Values estimated by a neural network for known or invented materials (not calculations).

crystal; symmetry; method; electrical resistivity at 300 K [μΩ cm]
CaSmSi2; Pmmn; ML-DFT (r2SCAN); 47
B2Th3Te6; C2/m; ML-DFT (r2SCAN); 123
SrNi3P; P4/nmm; ML-DFT (r2SCAN); 67
Cd8Ag21Ge3; R3m; ML-DFT (r2SCAN); 17
Ce4Ta6Fe3IrN2; P63/mmc; ML-DFT (r2SCAN); 127
GeSn7; P-43m; ML-DFT (r2SCAN); 39
BaCu3As2; C2/m; ML-DFT (r2SCAN); 52
Mg11In15Au4; Cmcm; ML-DFT (r2SCAN); 23
GdLaO2; R-3m; ML-DFT (PBEsol); 31
Mo5GeB2; I4/mcm; ML-DFT (r2SCAN); 42
Bi2IrO7; C2/m; ML-DFT (r2SCAN); 75
Nb3SiN; Cmcm; ML-DFT (r2SCAN); 41
Sc5AsS5; C2/m; ML-DFT (PBEsol); 22
Hf2Al; I4/mcm; ML-DFT (r2SCAN); 48
Sc2B; P-6m2; ML-PBEsol+SOC; 67
Ni2TaO3; Immm; ML-DFT (r2SCAN); 38
Sm8ZrPd7Sb16; R-3m; ML-DFT (r2SCAN); 62
SiAuSn; I4/mmm; ML-DFT (r2SCAN); 16
Mg21UGaCo16; P4132; ML-DFT (r2SCAN); 59
Mg2Zn3Ga8; C2/m; ML-DFT (r2SCAN); 24
LaYAg2As4; R-3m; ML-PBEsol+SOC; 35
MnAl2; P4/mmm; ML-DFT (PBEsol); 25
Ca2Rh3IrGa4; P-4m2; ML-DFT (PBEsol); 26
BaMgCuSn2; I-4m2; ML-PBEsol+SOC; 23
HoHRu3N; I-42m; ML-DFT (PBEsol); 30
La5Fe2Co4B2; Pmmn; ML-DFT (r2SCAN); 147
Eu4Mg6Si3Pd4; P6/mmm; ML-DFT (PBEsol); 42
FeY3; P4/mmm; ML-DFT (PBEsol); 71
Zr2Ge; P6222; ML-DFT (PBEsol); 40
lanthanum monogermanide; R-3m; ML-DFT (PBEsol); 98
LaIrP; I41md; ML-PBEsol+SOC; 116
CaZr3Ir2; C2/m; ML-DFT (r2SCAN); 78